According to ML-r2SCAN+D3, a-Si–As–Se–S (8 at.% Si, 36 at.% As, 32 at.% Se and 24 at.% S) (remark: a learned potential made the glass) has a formation energy of -0.15 eV/atom.
According to ML-r2SCAN with HSE06 band edges, the interface between Er$_2$Pt and silicon(001) (remark: this method failed a lab check; 4f levels left out) has an electron injection barrier of 0.19 eV.
At the ML-r²SCAN level, Hf2Ga on BAs(001) shows an interfacial energy of 0.53 J/m^2.
According to ML-RPBE, the (10$\bar{1}$0) facet of IrPd$_3$Sb$_4$ (#164) has a RPBE ΔE$_{ads}$(*H) of -0.14 eV.